At the ML-HSE level, Cu at an interstitial site in rhodium(III) oxide(II) (remark: further charges may be stable) shows an E(+1/0) - E_VBM of 2.23 eV. At the ML-DD-RSH-CAM level, an O vacancy defect in Ba2CuWO6 (Fm-3m) (remark: further charges may be stable) shows an E(+1/0) - E_VBM of 3.73 eV. At the ML-r2SCAN with HSE06 band edges level, a Ge dopant on a P site in Ca5Al2P6 (Pbam) (remark: further charges may be stable) shows an E(+1/0) - E_VBM of 0.13 eV. According to ML-r2SCAN with HSE06 band edges, H at an interstitial site in ScPdSb (F-43m) (remark: further charges may be stable) has an E(+1/0) - E_VBM of 0.10 eV. According to ML-r2SCAN with HSE06 band edges, a Cl dopant on an O site in zinc orthotitanate (Zn2TiO4) (P4322) (remark: further charges may be stable) has an E(+1/0) - E_VBM of 3.59 eV. At the ML-r2SCAN+rVV10 with HSE06 band edges level, interstitial Te in Ge4Te3S (P2/c) (remark: further charges may be stable) shows an E(+1/0) - E_VBM of 0.16 eV. According to ML-r2SCAN with HSE06 band edges, a Cs vacancy defect in CsCuHfS3 (Cmcm) (remark: further charges may be stable) has an E(+1/0) - E_VBM of 0.01 eV. At the ML-HSE level, a Sb dopant on a Ge site in germanium dioxide (GeO2) (P3121) (remark: further charges may be stable) shows an E(+1/0) - E_VBM of 3.99 eV. At the ML-r2SCAN with HSE06 band edges level, a N dopant on an O site in NaLi3SiO4 (I41/a) (remark: further charges may be stable) shows an E(+1/0) - E_VBM of 1.52 eV. At the ML-r2SCAN with HSE06 band edges level, Zr on Er's site in Er2ZrS5 (Pnma) (remark: further charges may be stable; 4f levels left out) shows an E(+1/0) - E_VBM of 1.70 eV. According to ML-r2SCAN with HSE06 band edges, a Ge-on-Zn antisite in zinc germanate (Zn2GeO4) (I-42d) (remark: further charges may be stable) has an E(+1/0) - E_VBM of 3.55 eV. At the ML-r2SCAN+rVV10 with HSE06 band edges level, Sr on Rb's site in RbTiSe2 (C2/c) (remark: further charges may be stable) shows an E(+1/0) - E_VBM of 1.66 eV. According to ML-HSE, a B vacancy defect in lanthanum metaborate (LaB3O6) (Ibam) (remark: further charges may be stable) has an E(+1/0) - E_VBM of 1.24 eV. At the ML-r2SCAN with HSE06 band edges level, an Al dopant on a Cd site in cadmium sulfide (CdS) (F-43m) (remark: further charges may be stable) shows an E(+1/0) - E_VBM of 2.07 eV. According to ML-r2SCAN with HSE06 band edges, a S-on-Ge antisite in Ce4Zr2Ga2GeS11 (C2/m) (remark: further charges may be stable) has an E(+1/0) - E_VBM of 0.40 eV. At the ML-r2SCAN with HSE06 band edges level, Cl on O's site in KSnO3 (I4/mcm) (remark: further charges may be stable) shows an E(+1/0) - E_VBM of 1.74 eV. At the ML-HSE level, Ru vacancy in Ga6RuS9NO (P-1) (remark: further charges may be stable) shows an E(+1/0) - E_VBM of 0.58 eV. At the ML-r2SCAN+rVV10 with HSE06 band edges level, a N dopant on a S site in mercury sulfide (HgS) (P3221) (remark: further charges may be stable) shows an E(+1/0) - E_VBM of 0.71 eV. According to ML-DD-RSH-CAM, F on S's site in Y2S3 (Fddd) (remark: further charges may be stable) has an E(+1/0) - E_VBM of 3.05 eV. According to ML-HSE, a native O interstitial in Be4Se3O (Pmn21) (remark: further charges may be stable) has an E(+1/0) - E_VBM of 0.23 eV. At the ML-HSE level, Sn on Be's site in BeSnAsP (I212121) (remark: further charges may be stable) shows an E(+1/0) - E_VBM of 1.36 eV. At the ML-DD-RSH-CAM level, O vacancy in Ca2ZnO3 (Imm2) (remark: further charges may be stable) shows an E(+1/0) - E_VBM of 3.88 eV. At the ML-HSE level, a native Si interstitial in Ga4SiSe2S2 (Cmc21) (remark: further charges may be stable) shows an E(+1/0) - E_VBM of 1.14 eV. According to ML-HSE, Si on Al's site in CsMgAlF6 (Imma) (remark: further charges may be stable) has an E(+1/0) - E_VBM of 7.71 eV. At the ML-HSE level, interstitial H in BAs (F-43m) (remark: further charges may be stable) shows an E(+1/0) - E_VBM of 0.73 eV. At the ML-r2SCAN with HSE06 band edges level, Zr on In's site in InAl2P3 (Cc) (remark: further charges may be stable) shows an E(+1/0) - E_VBM of 1.42 eV. At the ML-HSE level, Ba on V's site in BaMgV2Cu2P2O14 (C2/m) (remark: further charges may be stable) shows an E(+1/0) - E_VBM of 1.02 eV. At the ML-r2SCAN+rVV10 with HSE06 band edges level, a Sb dopant on a Sn site in tin diselenide (SnSe2) (P-3m1) (remark: further charges may be stable) shows an E(+1/0) - E_VBM of 0.80 eV. According to ML-r2SCAN with HSE06 band edges, Nb on Al's site in AlNbO4 (C2/m) (remark: further charges may be stable) has an E(+1/0) - E_VBM of 4.31 eV. At the ML-DD-RSH-CAM level, a F dopant on a S site in beryllium sulfide (BeS) (F-43m) (remark: further charges may be stable) shows an E(+1/0) - E_VBM of 4.04 eV. At the ML-r2SCAN+rVV10 with HSE06 band edges level, a Ga dopant on a S site in Lu3Zn4Hg2BiS12 (Pm) (remark: further charges may be stable) shows an E(+1/0) - E_VBM of 1.46 eV. At the ML-HSE level, interstitial Y in BaYAuSe3 (Cmcm) (remark: further charges may be stable) shows an E(+1/0) - E_VBM of 1.82 eV.